Estimates from a network trained on simulations for possibly hypothetical materials.

compound, symmetry, case, method, remark, result
WNa₃O₃F₃, R3, -, ML-r²SCAN, -, hole effective mass 17.3 mₑ
Fm-3m SrO(100) on R-3m NaYS2(0001), -, -, ML-r2SCAN+rVV10, this method failed a lab check, work of separation 0.61 J/m2
In₀.₉₃₇₅Ga₀.₀₆₂₅As₀.₃₁₂₅P₀.₆₈₇₅–Al₀.₁₂₅Ga₀.₈₇₅As₀.₆₂₅Sb₀.₃₇₅ heterointerface (substrate: GaSb(001)), -, -, ML-HSE06 + spin-orbit coupling, this method failed a lab check, conduction-band edge of Al₀.₁₂₅Ga₀.₈₇₅As₀.₆₂₅Sb₀.₃₇₅ above that of In₀.₉₃₇₅Ga₀.₀₆₂₅As₀.₃₁₂₅P₀.₆₈₇₅ 0.16 eV
amorphous Ta49Ti31Pb20 oxide, -, -, ML-r2SCAN+rVV10, a learned potential made the glass, E-modulus 76 GPa
C₂₁H₁₄BrFO₂S, P1̄, (101) slab, ML-r2SCAN+rVV10, -, E_vac − E_VBM 5.60 eV
VNi₂ on a Si(001) substrate, -, -, ML-r2SCAN with HSE06 band edges, this method failed a lab check, barrier height ΦBn 0.55 eV
TaSi₂ on an InAlAs₂(110) substrate, -, -, ML-r²SCAN, -, interface energy per unit area 1.63 J/m2
Gd2SiO5, C2/c, "neutral Gd vacancy, Gd-rich", ML-r²SCAN, -, formation enthalpy 13.81 eV
HfTiCd₂O₆, C2/m, -, ML-r2SCAN+U, -, hole effective mass 2.06 mₑ
MgF₂(110)/Bi₂SiO₅(100) interface, -, -, ML-r2SCAN+rVV10, this method failed a lab check, work of separation 1.08 J/m2
SrCuO2Br, Cmcm, -, ML-r²SCAN, -, electron effective mass 1.85 mₑ
LaAlₓLu₁₋ₓO₃ (x = 0.25)–KTaO₃ heterointerface (substrate: LaGaO₃(001)), -, -, an ML model of a dielectric-dependent hybrid + spin-orbit coupling, this method failed a lab check, conduction-band edge of KTaO₃ above that of LaAl₀.₂₅Lu₀.₇₅O₃ -3.19 eV
Hf5Ga3 on InP(001), -, -, ML-r2SCAN with HSE06 band edges, this method failed a lab check, barrier height ΦBn 0.34 eV
CaAg2In, Fm-3m, -, ML-r²SCAN, -, predicted energy gap 0.00 eV
"titanium-hydrogen glass (63 at.% Ti and 37 at.% H, density 1.919 g/cm³)", -, -, ML-r²SCAN, a learned potential made the glass, ε(0) 15.0
Te₃As₈Se₃S₆, P2₁/m, -, ML-r2SCAN and r2SCAN+rVV10, -, static k value 67
P₃₀.₅Pb₄.₆O₃₃.₁N₃₁.₈ glass, -, -, ML-r2SCAN with HSE06's shift, a learned potential made the glass; this method failed a lab check, predicted Tauc gap 4.62 eV
NbCsOBr₄, C2, -, ML-r2SCAN+rVV10, -, formation energy from the elements -1.77 eV/atom
LaPd3B, P4mm, -, ML-r²SCAN, without LO-TO splitting, highest phonon wavenumber at q = 0 (without LO–TO splitting) 484 cm^-1
Cd₂Li₃As₂P, Pcca, missing Li atom, ML-r2SCAN with HSE06 band edges, further charges may be stable, ε(1+/0) − Ev 0.01 eV
Te₂₃La₁₂.₄O₆₄.₆ glass, -, -, ML-r²SCAN, a learned potential made the glass, predicted energy gap including band tails 2.76 eV
La₃O₃S, R3̄, -, ML-r²SCAN, without LO-TO splitting, highest phonon wavenumber at q = 0 (without LO–TO splitting) 434 cm^-1
monolayer GaS on NiSi2(110), -, -, ML-r2SCAN+rVV10 with HSE06 band edges, this method failed a lab check, barrier height ΦBn 1.08 eV
Cr, Im-3m, dilute Al solute, ML-r²SCAN, -, solution enthalpy referenced to the pure solute element -0.40 eV